{"formula": "CdS0.8125Te0.1875/AlAs0.5Sb0.5 heterojunction, pseudomorphic on InP(001)", "xc": "ML-HSE06 + SOC", "remark": "this method failed a lab check", "barrier height for electrons going from CdS0.8125Te0.1875 to AlAs0.5Sb0.5 [eV]": 1.0}
{"formula": "ZnS0.125Te0.875/In0.875Ga0.125As heterojunction, pseudomorphic on InP(001)", "xc": "ML-HSE06 + SOC", "remark": "this method failed a lab check", "barrier height for electrons going from ZnS0.125Te0.875 to In0.875Ga0.125As [eV]": -1.4}
{"formula": "Si0.5625Ge0.4375/Si0.03125Ge0.96875 on ZnS(001)", "xc": "ML-HSE06 + SOC", "remark": "this method failed a lab check", "barrier height for electrons going from Si0.5625Ge0.4375 to Si0.03125Ge0.96875 [eV]": 0.1}
{"formula": "In0.0625Al0.9375P/GaAs0.125P0.875 heterojunction, pseudomorphic on GaP(001)", "xc": "ML-HSE06 + SOC", "remark": "this method failed a lab check", "barrier height for electrons going from In0.0625Al0.9375P to GaAs0.125P0.875 [eV]": 0.6}